We used a machine-learned model to estimate what the named method would give for every value below; these are not calculations or measurements. Some random noise has been added.

The ML-predicted HSE06 hybrid DFT result for the binding energy (positive if they attract) (between neutral defects) of the $\mathrm{Hf_{Ge}}$-$\mathrm{Li_{i}}$ associate in diamond-cubic germanium (Fd-3m) is about 1.1 eV.
In the ML-predicted r2SCAN meta-GGA description of Pb(111) on rhombohedral trifluoride-structured AlF3(01-12) with nitrogen at a coverage of 0.78 ML trapped beneath the film (remark: not checked against measurements), the relaxed separation energy per unit area is 0.31 J/m2.
The predicted binding energy E_b for neutral defects (energy cost of separating the pair) for the Ag-B pair (Ag_i–B_Sr) in tetragonal strontium titanate (#140), using ML-predicted HSE06 hybrid DFT, is about 3.6 eV.
Method: ML-predicted r²SCAN+rVV10; property: interfacial work of separation (both surfaces relaxed, impurity retained by the one that binds it more strongly); structure: Os(0001) on caesium chloride-structured RuSi(110) with sulfur at a coverage of 0.62 ML trapped beneath the film (remark: this method has passed no lab check, and failed one on pairs that react); value: about 0.8 J/m2.
If ML-predicted HSE06 hybrid DFT is used for a dopant-vacancy complex of composition GaTe3V in diamond cubic Si (Fd-3m) (remark: all defects neutral), the resulting total binding energy is 9.7 eV.
Method: ML-predicted HSE06 hybrid DFT; property: binding energy (positive if they attract) (between neutral defects); structure: a Cu–Co defect pair (Cu_Si–Co_i) in diamond cubic Si; value: 1.99 eV.
In ML-predicted HSE06 hybrid DFT, the complex binding energy (> 0 is attractive) for neutral pair from neutral constituents associated with Sr on Ge's site next to interstitial Cr in zinc-blende SiGe (F-43m, an ordered alloy) is about 2.3 eV.
The ML-predicted HSE06 hybrid DFT prediction for the incremental binding energy (separate cluster and interstitial minus the combined complex, all neutral) of an interstitial titanium atom added to a dopant-vacancy complex of composition Sn3V in diamond cubic silicon is 2.06 eV.
Evaluating the complex binding energy (positive if bound) for neutral pair from neutral constituents for a silicon dopant on a boron site paired with manganese in an interstitial position in zincblende BAs with ML-predicted HSE06 hybrid DFT gives 0.8 eV.
The ML-predicted r²SCAN+rVV10 prediction for the relaxed work of adhesion of the Cr(110)/wurtzite-structured ZnO(10-10) boundary decorated with magnesium at an areal density of 8.0 nm^-2 (remark: this method failed a lab check: a work of adhesion's change between two substrates) is 1.9 J/m2.
